Estimates, from a fitted model

The ML-estimated lattice component of the thermal conductivity of AlGeRu2 [Fm-3m] (room temperature) is 15 W/mK.

The ML-estimated lattice component of the thermal conductivity of YPr (room temperature) is 2.2 W/mK.